Rough figures, taken from calculations and perturbed at random

According to approximate HSE06, magnesium replacing aluminum paired with an aluminum vacancy in rhombohedral lanthanum aluminum oxide has an Eb (EF at the CBM, positive = bound) of -0.59 eV. At the approximate HSE06 level, substitutional tin paired with substitutional tin in elemental silicon shows an Eb (Sn_{Si}^0 + Sn_{Si}^0 -> (Sn_{Si}-Sn_{Si})^0, positive = bound) of 0.11 eV.